# Values estimated by a neural network for known or invented materials (not calculations)

When cadmium (0001)/disilicon dinitride oxide (110) is calculated with ML-r2SCAN+rVV10 (remark: this method failed a lab check), the interfacial work of separation is 1.01 J/m². We ran ML-r2SCAN+rVV10 on Ba18TiAg3GeO7 in R-3m and found that its formation energy per atom is -1.37 eV per atom. When Nb2O9P2 in Cmce is calculated with ML-r2SCAN, the εs is 11.2. We ran ML-r2SCAN with HSE06's shift on amorphous Ba78Ti15Si7 oxide (remark: a learned potential made the glass; this method failed a lab check) and found that its predicted Tauc gap energy ET is 4.16 eV. We ran an ML model of a dielectric-dependent hybrid with spin–orbit coupling on SrSnO3/Y0.5Bi0.5ScO3 on KNbO3(001) (remark: this method failed a lab check) and found that its CBO (Y0.5Bi0.5ScO3 relative to SrSnO3) is 1.40 eV. When a cubic osmium monosilicide (110)/cubic VFeSb (110) junction is calculated with ML-r2SCAN+rVV10 (remark: this method failed a lab check), the interfacial work of separation is 3.81 J/m². When RhGa on GaAs(110) is calculated with ML-r2SCAN, the interfacial energy per unit area (γ_int) is 1.03 J/m². We ran ML-r2SCAN+rVV10 on amorphous Ge51N49 at 2.440 g/cm³ (remark: a learned potential made the glass) and found that its per-atom formation energy is -0.17 eV per atom. When a Sn0.09375Ge0.90625/Si0.125Ge0.75Sn0.125 heterostructure, coherently strained to (001)-oriented GaAs is calculated with ML-HSE06 with spin–orbit coupling (remark: this method failed a lab check), the VBO (Ge0.90625Sn0.09375 relative to Si0.125Ge0.75Sn0.125) is 0.05 eV. We ran ML-DD-RSH-CAM on Te vacancy in SnTeS in P3m1 (remark: further charges may be stable) and found that its charge-state transition level (+1/0) referenced to the VBM is 0.72 eV. We ran ML-r2SCAN on Au5Pm3 in P-62m and found that its formation energy per atom is -0.87 eV per atom. When β-Al1.5In0.25Ga0.25O3/β-Al1.25Ga0.75O3 on β-Ga2O3(001) is calculated with an ML model of a dielectric-dependent hybrid with spin–orbit coupling (remark: this method failed a lab check), the CBO (β-Al1.25Ga0.75O3 relative to β-Al1.5In0.25Ga0.25O3) is 0.22 eV. We ran ML-r2SCAN+rVV10 on a (01-12)-oriented surface of ZrNBr in R-3m (from the bulk band edges) and found that its ionization potential (IP) is 6.20 eV. When a (321)-oriented surface of Ru in P4132 is calculated with ML-r2SCAN+rVV10, the surface formation energy is 3.45 J/m². We ran ML-r2SCAN on Al14Ca9GeS32 in Cmm2 and found that its K0 is 48.1 GPa. When Si0.125Ge0.875/Si0.90625Ge0.09375 on Si0.59375Ge0.40625(110) is calculated with ML-HSE06 with spin–orbit coupling (remark: this method failed a lab check), the VBO (Si0.125Ge0.875 relative to Si0.90625Ge0.09375) is 0.68 eV. We ran ML-r2SCAN on Ba3Si2O7 in P63/mmc and found that its electron effective mass is 0.57 m₀. When tantalum in rhodium at 500 K is calculated with ML-r2SCAN, the intergranular segregation free energy is -0.19 eV. We ran ML-r2SCAN on Ru4Mg in C2/m and found that its rigidity modulus is 114 GPa. We ran ML-HSE06 with spin–orbit coupling on a Zn0.875Mg0.125O/Mg0.1875Cd0.1875Zn0.625O heterostructure, coherently strained to (10−10)-oriented GaN (remark: this method failed a lab check) and found that its VBO (Mg0.125Zn0.875O relative to Mg0.1875Cd0.1875Zn0.625O) is 0.03 eV. We ran ML-HSE06 on Li3AlGa3Fe2F18 in I-4m2 and found that its predicted bandgap energy is 2.76 eV. When a Va_O center in pseudobrookite TiFe2O5 is calculated with ML-DD-RSH-CAM (remark: further charges may be stable), the charge-state transition level (+1/0) referenced to the VBM is 3.92 eV. We ran ML-r2SCAN on Na9Sr2H21Os3Pb in Pnma (remark: without LO-TO splitting) and found that its highest phonon wavenumber at q = 0 (without LO–TO splitting) is 2009 1/cm. When MgEr on a zinc selenide (001) substrate is calculated with ML-r2SCAN, the interfacial energy per unit area (γ_int) is -1.92 J/m².